Surrogate-model predictions

We ran ML-r²SCAN on interstitial Cr (Cr_i) diffusion in Cu2O (#224) (cuprite, singly positive) and found that its migration barrier is 0.34 eV. We ran surrogate r²SCAN on interstitial Al (Al_i) diffusion in ZnO (#186) (wurtzite, singly positive) and found that its migration barrier is 1.19 eV. When diffusion of the As_Si-Va_Si complex in SiC (#216) (3C, doubly positive) is calculated with estimated r²SCAN, the migration barrier is 6.6 eV. When interstitial He (He_i) diffusion in Nb (#229) (bcc) is calculated with estimated r²SCAN, the migration barrier is 0.13 eV. When interstitial As (As_i) diffusion in Y2O3 (#206) (bixbyite, net charge +5) is calculated with surrogate HSE06, the migration barrier is 2.2 eV. We ran ML-predicted r²SCAN on diffusion of the Ge_Ta-Va_Ta complex in TaC (#225) (rock-salt) and found that its migration barrier is 4.36 eV. When interstitial Pd (Pd_i) diffusion in YOF (#166) (rhombohedral, doubly positive) is calculated with estimated r²SCAN, the migration barrier is 1.83 eV. When B migration by the interstitial mechanism in Sc2O3 (Ia-3) (bixbyite, charge -1) is calculated with ML-r²SCAN, the migration barrier is 2 eV. When Ge migration by the vacancy mechanism in CaF2 (Fm-3m) (fluorite-type, on Ca's site, paired with a vacancy of Ca, charge 0) is calculated with ML-HSE06, the migration barrier is 1.99 eV. When diffusion of the H_Ta-Va_Ta complex in Ta (#229) (bcc) is calculated with surrogate r²SCAN, the migration barrier is 0.74 eV. We ran estimated r²SCAN on interstitial Al (Al_i) diffusion in SrTiO3 (#140) (tetragonal, triply positive) and found that its migration barrier is 0.82 eV. We ran ML-estimated HSE06 on Co migration by the vacancy mechanism in Ge (Fd-3m) (diamond-cubic, on Ge's site, paired with a vacancy of Ge, charge +1) and found that its migration barrier is 1.15 eV. When Nb migration by the interstitial mechanism in SiO2 (P3221) (α-quartz, charge +2) is calculated with ML-predicted HSE06, the migration barrier is 0.76 eV. When interstitial W (W_i) diffusion in SnO2 (#136) (rutile, doubly positive) is calculated with surrogate r²SCAN, the migration barrier is 1.5 eV. We ran estimated HSE06 on Cl migration by the vacancy mechanism in BeO (P63mc) (wurtzite, on O's site, paired with a vacancy of O, charge +3) and found that its migration barrier is 3.57 eV. We ran estimated r²SCAN on Re migration by the interstitial mechanism in Si2N2O (Cmc21) (orthorhombic, charge +1) and found that its migration barrier is 0.85 eV. When diffusion of the Y_Cd-Va_Cd complex in CdTe (#216) (zinc-blende, singly negative) is calculated with estimated HSE06, the migration barrier is 1.34 eV. When diffusion of the Hf_Ag-Va_Ag complex in Ag (#225) (fcc) is calculated with surrogate r²SCAN, the migration barrier is 0.77 eV. When interstitial C (C_i) diffusion in Al2O3 (#12) (θ-phase, net charge +4) is calculated with ML-predicted r²SCAN, the migration barrier is 1.69 eV. We ran estimated r²SCAN on interstitial Li (Li_i) diffusion in ZnS (#216) (zinc-blende, singly positive) and found that its migration barrier is 0.59 eV. We ran ML-predicted HSE06 on interstitial Fe (Fe_i) diffusion in GaAs (#216) (zinc-blende, doubly positive) and found that its migration barrier is 0.6 eV. When diffusion of the P_O-Va_O complex in TiO2 (#136) (rutile, singly positive) is calculated with ML-predicted r²SCAN, the migration barrier is 1.7 eV. When interstitial In (In_i) diffusion in HfO2 (#29) (polar orthorhombic, singly positive) is calculated with ML-predicted r²SCAN, the migration barrier is 1.67 eV. When interstitial Cr (Cr_i) diffusion in SnO (#129) (tetragonal, doubly positive) is calculated with ML-predicted r²SCAN, the migration barrier is 0.8 eV. When Se migration by the interstitial mechanism in GeO2 (P42/mnm) (rutile, charge -2) is calculated with surrogate HSE06, the migration barrier is 0.98 eV. When interstitial W (W_i) diffusion in ZrO2 (#137) (tetragonal, triply positive) is calculated with ML-predicted r²SCAN, the migration barrier is 2.33 eV. When F migration by the interstitial mechanism in ZnSe (F-43m) (zinc-blende, charge +1) is calculated with ML-estimated r²SCAN, the migration barrier is 1.11 eV. When interstitial Pt (Pt_i) diffusion in ZrSiO4 (#141) (zircon-type, doubly positive) is calculated with surrogate r²SCAN, the migration barrier is 1.14 eV. When interstitial Zr (Zr_i) diffusion in Y3Al5O12 (#230) (garnet, doubly positive) is calculated with ML-HSE06, the migration barrier is 1.21 eV. We ran estimated HSE06 on Br migration by the vacancy mechanism in MgO (Fm-3m) (rock-salt, on O's site, paired with a vacancy of O, charge +3) and found that its migration barrier is 2.64 eV. We ran ML-r²SCAN on interstitial Sn (Sn_i) diffusion in ZnTe (#216) (zinc-blende, doubly negative) and found that its migration barrier is 0.97 eV. When diffusion of the P_Rh-Va_Rh complex in Rh (#225) (fcc) is calculated with ML-estimated r²SCAN, the migration barrier is 1.19 eV.